Task: estimate the ML-DFT (r2SCAN) result for a MgAg₂In₃(112) slab [No. 115].
Answer: surface energy per unit area 0.63 J/m^2

Task: estimate the ML-DFT (r2SCAN) result for the (011) surface of ScTi2Mn [Immm].
Answer: surface energy per unit area 1.75 J/m^2